NiAl(110) in contact with SnO2-terminated BaSnO3(001) was studied in ML-r2SCAN+rVV10 with HSE06 band edges, where its Ec − EF at the interface equals -0.3 eV.
orthorhombic VInI3 (Pnma, No. 62) was studied in ML-r2SCAN+rVV10, where its shear modulus G equals 10 GPa.
Within ML-DFT-PBEsol, orthorhombic PdNb2Ta4P (Cmcm, No. 63) is found to have an estimated VBM–CBM gap of 0.0 eV.
Within ML-r2SCAN with HSE06 band edges, a Mg2Y contact on AlN(0001) (remark: this method failed a lab check) is found to have an Ec − EF at the interface of 2.6 eV.
CsLiSc2Mn2H12 (P-1) was studied in ML-r2SCAN+U, where its hole effective mass mh* equals 13 m_0.
a Ca5Ge3 contact on Si(111), with interfacial S was studied in ML-r2SCAN with HSE06 band edges (remark: this method failed a lab check), where its Ec − EF at the interface equals 0.7 eV.
Within ML-r2SCAN and r2SCAN+rVV10, orthorhombic In2Te2S (Imm2, No. 44) is found to have a high-frequency dielectric constant of 7.6.
a-La2O3-Al2O3-SiO2-Ta2O5 (molar ratio 46.8:29.4:16.5:7.3) was studied in an ML model of a learned potential, where its density equals 5.3 g/cc.